Estimates from a network trained on simulations for known or invented materials:

With ML-r2SCAN+rVV10, we obtain for rhombohedral V2SrSe4 (#167) (T = 300 K) a κ_lat without phonon-isotope scattering of 2.20 W m-1 K-1.
Calculations on Co2Ga4O9 (P-3c1) (temperature: 300) with ML-DFT (r2SCAN) yield a direction-averaged phonon thermal conductivity of the isotopically pure crystal at 300 K from the Boltzmann transport equation with r2SCAN of 16.6 W m-1 K-1.
Calculations on monoclinic ZnLiNaP2O7 (#14) (temperature: 300) with ML-DFT (r2SCAN) yield a direction-averaged phonon thermal conductivity of the isotopically pure crystal at 300 K from the Boltzmann transport equation with r2SCAN of 1.48 W m-1 K-1.
Calculations on KTb2CuSe4 (Cmcm) (at 300 K) with ML-r2SCAN+rVV10 yield a κ_lat without phonon-isotope scattering of 2.28 W m-1 K-1.
With ML-DFT (r2SCAN), we obtain for CaCu2O2 (I41/amd) (at 300 K) a κ_lat without phonon-isotope scattering of 2.55 W m-1 K-1.
Calculations on rhombohedral BiYSe3 (#160) with ML-r2SCAN+rVV10 yield a direction-averaged phonon thermal conductivity of the isotopically pure crystal at 300 K from the Boltzmann transport equation with r2SCAN of 3.07 W m-1 K-1.
Calculations on monoclinic Mn3Sm2La2Sb6S18 (#4) (T = 300 K) with ML-DFT (r2SCAN) yield a κ_lat without phonon-isotope scattering of 0.79 W m-1 K-1.
With ML-DFT (r2SCAN), we obtain for monoclinic CuIrNa2H6 (#8) (T = 300 K) a κ_lat without phonon-isotope scattering of 2.40 W m-1 K-1.
With ML-DFT (r2SCAN), we obtain for Cs3Rb2Lu5Po10 (P21/c) (temperature: 300) a direction-averaged phonon thermal conductivity of the isotopically pure crystal at 300 K from the Boltzmann transport equation with r2SCAN of 0.59 W m-1 K-1.
Calculations on monoclinic GeAs2O7 (#15) (T = 300 K) with ML-DFT (r2SCAN) yield a κ_lat without phonon-isotope scattering of 9.4 W m-1 K-1.
Calculations on cubic IrFr3H6 (#225) (temperature: 300) with ML-DFT (r2SCAN) yield a direction-averaged phonon thermal conductivity of the isotopically pure crystal at 300 K from the Boltzmann transport equation with r2SCAN of 1.92 W m-1 K-1.
With ML-DFT (r2SCAN), we obtain for Ca5Ge2N6 (C2/c) (at 300 K) a κ_lat without phonon-isotope scattering of 1.65 W m-1 K-1.
With ML-DFT (r2SCAN), we obtain for cubic WRb2O4 (#227) (T = 300 K) a κ_lat without phonon-isotope scattering of 0.87 W m-1 K-1.
With ML-r2SCAN+U, we obtain for hexagonal FeMn2K2F12 (#186) (T = 300 K) a κ_lat without phonon-isotope scattering of 0.79 W m-1 K-1.
Calculations on triclinic Pb2SnCd2Se4O (#2) (T = 300 K) with ML-DFT (r2SCAN) yield a κ_lat without phonon-isotope scattering of 0.55 W m-1 K-1.
Calculations on trigonal BiBeSrH (#164) (T = 300 K) with ML-DFT (r2SCAN) yield a κ_lat without phonon-isotope scattering of 7.8 W m-1 K-1.
With ML-r2SCAN+rVV10, we obtain for triclinic PaCsCl14 (#1) (T = 300 K) a κ_lat without phonon-isotope scattering of 0.33 W m-1 K-1.
With ML-DFT (r2SCAN), we obtain for tetragonal MnY2BaS5 (#139) (T = 300 K) a κ_lat without phonon-isotope scattering of 1.36 W m-1 K-1.
Calculations on triclinic Os4TiLi2SeS10 (#2) with ML-DFT (r2SCAN) yield a direction-averaged phonon thermal conductivity of the isotopically pure crystal at 300 K from the Boltzmann transport equation with r2SCAN of 7.0 W m-1 K-1.
Calculations on orthorhombic Ga4BeGeTe2Se2 (#72) with ML-DFT (r2SCAN) yield a direction-averaged phonon thermal conductivity of the isotopically pure crystal at 300 K from the Boltzmann transport equation with r2SCAN of 8.7 W m-1 K-1.
Calculations on orthorhombic KH4B5C2O8 (#28) (T = 300 K) with ML-DFT (r2SCAN) yield a κ_lat without phonon-isotope scattering of 2.22 W m-1 K-1.
Calculations on triclinic Al2BeKBO6 (#2) (T = 300 K) with ML-r2SCAN+U yield a κ_lat without phonon-isotope scattering of 4.6 W m-1 K-1.
Calculations on Ba2SrCdO6 (Fm-3m) (at 300 K) with ML-r2SCAN+U yield a κ_lat without phonon-isotope scattering of 2.00 W m-1 K-1.
With ML-r2SCAN+rVV10, we obtain for monoclinic Al2GaSb3 (#9) (T = 300 K) a κ_lat without phonon-isotope scattering of 38 W m-1 K-1.